Estimated by a model fitted to DFT

Task: estimate the surrogate HSE06 hybrid DFT result for a nearest-neighbor Fe_i–Be_Ga pair in GaN (gallium nitride).
Answer: E_bind (positive means attraction) for (Be_Ga–Fe_i)^0 formed from Be_Ga^-1 + Fe_i^+1 1.23 eV

Task: estimate the ML-HSE06 hybrid DFT result for a nearest-neighbor Sc_Hf–B_Hf pair in monoclinic hafnium oxide [P2_1/c].
Answer: E_bind (positive means attraction) for (B_Hf–Sc_Hf)^-2 formed from B_Hf^-1 + Sc_Hf^-1 0.01 eV